Predictions of a model fitted to DFT for real and hypothetical materials

Formula; Method; Remark; Barrier height ΦBn [eV]
tetragonal MoSi₂ (001) deposited on orthorhombic Gd₃NbO₇ (010); ML-r2SCAN+rVV10 with HSE06 band edges; "this method failed a lab check; 4f levels left out"; 1.45
rhombohedral Bi (0001) deposited on trirutile ZnSb₂O₆ (100); ML-r2SCAN+rVV10 with HSE06 band edges; this method failed a lab check; -0.30
L12 NbIr₃ (111) deposited on palmierite-type Ba₃P₂O₈ (0001); ML-r2SCAN+rVV10 with HSE06 band edges; this method failed a lab check; 3.30
bcc Mo (110) deposited on monoclinic ZrSe₃ (001); ML-r2SCAN+rVV10 with HSE06 band edges; this method failed a lab check; 0.01
orthorhombic TaNi₃ (001) deposited on cubic GaAs (110); ML-r2SCAN+rVV10 with HSE06 band edges; this method failed a lab check; 0.56
hexagonal Ti (0001) deposited on cubic CdSe (110); ML-r2SCAN+rVV10 with HSE06 band edges; this method failed a lab check; -0.41
Pm-3m TmAu(110) on Cmcm BaPdS2(110); ML-r2SCAN+rVV10 with HSE06 band edges; "this method failed a lab check; 4f levels left out"; -0.07
Fd-3m NdMg2(110) on Fm-3m CaF2(111); ML-r2SCAN+rVV10 with HSE06 band edges; "this method failed a lab check; 4f levels left out"; 1.99